{"formula": "Ba3Te2O9", "sg": "P63/mmc", "case": "N on O's site", "xc": "ML-r2SCAN with HSE06 band edges", "remark": "further charges may be stable", "transition level above valence band (+1/0) [eV]": 0.87}
{"formula": "Au6ZnAl3(011) surface", "sg": "P2_1/m", "xc": "an ML model of the study of adsorption in HSE06+D4 (starting from r2SCAN+rVV10's structures)", "adsorption energy of CO by HSE06+D4 [eV]": -0.49}
{"formula": "53.8In2O3·36.9SiO2·9.2SnO2 glass", "xc": "ML-r2SCAN+rVV10", "remark": "a learned potential made the glass", "formation energy [eV/atom]": -2.09}
{"formula": "LaAg4Al8", "sg": "I4/mmm", "xc": "ML-DFT-r2SCAN", "bulk modulus [GPa]": 96}
{"formula": "IrGe deposited on AlGaAs2(001)", "xc": "ML-DFT-r2SCAN", "interface energy [J/m²]": 0.98}
{"formula": "LuInS2", "sg": "R-3m", "case": "Mg_{Lu}", "xc": "ML-r2SCAN with HSE06 band edges", "remark": "further charges may be stable", "transition level above valence band (0/-1) [eV]": 0.00}
{"formula": "Pt2Au4Zn(001) surface", "sg": "I4/mmm", "xc": "ML-DFT-r2SCAN", "surface energy [J/m²]": 1.04}
{"formula": "YNi4P2", "sg": "P4_2/mnm", "xc": "ML-DFT-r2SCAN", "plasma frequency [eV]": 2.92}